Calculated results with some random noise added

approximate HSE predicts that In on Hf's site next to Zr on Hf's site in monoclinic HfO2 (P21/c) has a (-1/0) defect level above the top of the valence band of 0.53 eV.
approximate HSE predicts that the F_O-F_O associate in quartz (SiO2) (No. 154) has a (-2/0) defect level above the top of the valence band of 6.75 eV.